Properties predicted by machine learning for materials that may not exist (not first-principles results).

Q: What does ML-HSE06 + spin-orbit coupling give for In0.25Al0.75Sb/GaAs0.0625Sb0.9375 on GaSb(110) (remark: this method failed a lab check)?
A: The hole barrier from the first layer into the second is -0.18 eV.

Task: estimate the ML-HSE06 result for In2SnI6 [R3].
Answer: estimated band gap 2.11 eV

Q: What does ML-r2SCAN with HSE06 band edges give for Mg_i in MgCo4O5 [P3m1] (remark: further charges may be stable)?
A: The transition level above valence band (+1/0) is 2.50 eV.

Q: What does ML-HSE06 on a learned potential's paths give for Sn migration by the vacancy mechanism in Sn(NO3)2 [P213] (charge: 2, path: the easiest)?
A: The migration barrier is 1.26 eV.

Task: estimate the ML-r2SCAN result for zirconium nitride iodide (ZrNI) [P4/nmm].
Answer: electronic permittivity 6.34

Task: estimate the ML-r2SCAN with HSE06 band edges result for Ni on Si's site in SiC [R3m] (remark: further charges may be stable).
Answer: transition level above valence band (+1/0) 0.78 eV

Task: estimate the ML-r2SCAN result for Sr2Ca3LaAu6 [C2/m].
Answer: plasma frequency 4.19 eV

Task: estimate the ML-r2SCAN+rVV10 result for Pm-3m TiRe(100) on F-43m InP(110) (remark: this method failed a lab check).
Answer: work of separation 3.65 J/m²